## ZrYAsS5 (No. 4), at 300 K
ML-r2SCAN+rVV10 results
lattice thermal conductivity κ_pure of isotopically pure material: 2.4 W/(m K)

## Au in Cu at 550 K
ML-r2SCAN results
segregation free energy at grain boundaries (ΔF_seg): -0.3 eV

## BaGe on 6H-SiC(0001)
ML-r2SCAN with HSE06 band edges results
remark: this method failed a lab check
Schottky barrier Φn: 0.6 eV

## Li11Co2O8 (I4mm)
ML-HSE06 results
optical dielectric constant: 3.4